Crystal & Space group & Theory & Rms Fermi velocity [×10⁵ m/s] \\
\hline
hexagonal YSc$_{6}$In & P$\bar{6}$m2, hexagonal & ML-r²SCAN & 2.11 \\
monoclinic InGaS & P2$_{1}$/c, monoclinic & ML-r²SCAN & 5.99 \\